{"compound": "Tb2AlGe6", "space_group": "C2/m", "system": "(001) surface", "method": "ML-r²SCAN", "work function [eV]": 4.68}
{"compound": "cubic RhSi", "space_group": "Pm-3m", "method": "ML-r²SCAN", "remark": "without LO-TO splitting", "highest Γ-point phonon frequency [cm⁻¹]": 245}
{"compound": "triclinic Li3Zr6AlGa2O18", "space_group": "P-1", "method": "ML-r²SCAN", "electronic dielectric constant": 4.09}
{"compound": "rhombohedral Ca3WO6", "space_group": "R-3", "system": "Br(O)", "method": "ML-r²SCAN with HSE06 band edges", "remark": "further charges may be stable", "E(1+/0) - E_VBM [eV]": 3.80}
{"compound": "rhombohedral InSn3O6", "space_group": "R3", "method": "ML-r²SCANh", "estimated electronic band gap [eV]": 1.97}
{"compound": "tetragonal LiPtGa2Te4", "space_group": "P-4m2", "method": "ML-r²SCAN+rVV10", "bulk modulus B [GPa]": 44.0}
{"compound": "KTaO3/SrZr0.25Hf0.75O3 on BaSn0.25Ti0.75O3(001)", "method": "an ML model of a dielectric-dependent hybrid with spin–orbit coupling", "remark": "this method failed a lab check", "Ec(SrZr0.25Hf0.75O3) - Ec(KTaO3) [eV]": 2.25}
{"compound": "Ia-3 Lu2O3(110) on R-3m Ba2PCl(0001)", "method": "ML-r²SCAN+rVV10", "remark": "this method failed a lab check", "work per unit area to separate the interface into two free surfaces [J m-2]": 0.54}
{"compound": "rhombohedral Al4O3(AsO4)2", "space_group": "R32", "system": "temperature: 300", "method": "ML-r²SCAN+D4", "directionally averaged lattice thermal conductivity κl at 300 K for a monoisotopic composition (Peierls–Boltzmann equation, r2SCAN) [W/m-K]": 11.9}
{"compound": "CuAlS2(110) (I-42d)/Sr3P4(110) (Fdd2) interface", "method": "ML-r²SCAN+rVV10 with HSE06 band edges", "Ev(CuAlS2) - Ev(Sr3P4) [eV]": -0.94}
{"compound": "film of Mo(110) (Im-3m) on BaPdS2(110) (Cmcm)", "method": "ML-r²SCAN+rVV10 with HSE06 band edges", "remark": "this method failed a lab check", "electron barrier height [eV]": 0.02}
{"compound": "a-La0.7Si0.3O1.65 on ML WSe2", "method": "ML-r²SCAN with hybrid band edges", "remark": "a learned potential made the glass; this method failed a lab check", "conduction band offset (La0.7Si0.3O1.65 minus WSe2) [eV]": 2.95}
{"compound": "amorphous Zr52Sn48 oxide", "method": "ML-r²SCAN+rVV10", "remark": "a learned potential made the glass", "modulus of elasticity [GPa]": 132}
{"compound": "triclinic C15H17IO3", "space_group": "P-1", "method": "ML-r²SCAN+rVV10", "electron effective mass [m₀]": 7.6}
{"compound": "hexagonal ScAlTe(0001) surface", "space_group": "P-6m2", "method": "ML-RPBE", "RPBE-calculated oxygen adsorption energy ΔE_O* [eV]": -1.78}
{"compound": "tetragonal Mn4Cr3Si5", "space_group": "P4mm", "method": "ML-r²SCAN", "modulus of elasticity in shear [GPa]": 126}